the RuAl(110)–SnS monolayer interface was studied in ML-r2SCAN+rVV10, where its rigid work of separation equals 2.5 J m⁻². Ca3Co2Hg2O9 in P4/mbm was studied in ML-DFT-r2SCAN, where its predicted Eg equals 0.0 eV. Within ML-DFT-r2SCAN, AlNbSb in P4/nmm is found to have an electron-phonon resistivity at 300 K of 34 μΩ·cm. Within ML-r2SCAN+rVV10, a neutral vacancy on the Mn sublattice (V_Mn) in MnZnSrSe3 in Cmcm (Mn-rich conditions) is found to have a defect formation enthalpy ΔHf of 2.3 eV.